| crystal | method | remark | mass density (ρ) [g/cm^3] |
|---|---|---|---|
| amorphous Hf0.91Ta0.06Al0.03O2.02 | ML-r2SCAN+rVV10 | a learned potential made the glass | 9.31 |
| amorphous Ge0.26Si0.03Se0.71 | ML-r2SCAN+rVV10 | a learned potential made the glass | 4.02 |
| amorphous In0.41Ga0.13Te0.46 | ML-r2SCAN+rVV10 | a learned potential made the glass | 5.80 |
| amorphous W84Ti8Zr8 | ML-DFT-r2SCAN | a learned potential made the glass | 16.06 |
| amorphous Sb0.05Se0.95 | ML-r2SCAN+rVV10 | a learned potential made the glass | 4.32 |
| amorphous Si0.7W0.3O2.3 | ML-r2SCAN+rVV10 | a learned potential made the glass | 3.44 |
| amorphous As0.09Se0.91 | ML-r2SCAN+rVV10 | a learned potential made the glass | 4.22 |
| amorphous In0.48Zn0.47W0.05O1.34 | ML-r2SCAN+rVV10 | a learned potential made the glass | 6.48 |
| amorphous Mg31In31Zn29Ga9 oxide | ML-r2SCAN+rVV10 | a learned potential made the glass | 5.35 |
| amorphous Zn0.77Ge0.14In0.09O1.19 | ML-r2SCAN+rVV10 | a learned potential made the glass | 5.51 |
| amorphous Si0.79P0.11B0.06Al0.04O2 | ML-r2SCAN+rVV10 | a learned potential made the glass | 2.23 |
| amorphous Sn37Si22Al21W20 oxide | ML-r2SCAN+rVV10 | a learned potential made the glass | 4.92 |